Estimates, from a fitted model

For each compound: ML-estimated static relative permittivity; ML-estimated coefficient of thermal conductivity [W/mK]
BaO3Te2 12.6 1.82
O12Sm5Yb3 19.5 3.25
ClEu3O4 14.3 3.85
MgSb2Se4 37.6 1.00
InScSe3 15.1 1.74
trigonal BaLi2MgO8V2 (P-3) 10.1 2.83
palladium monochloride 8.2 5.7
Ba2MgSe2O7 9.2 1.45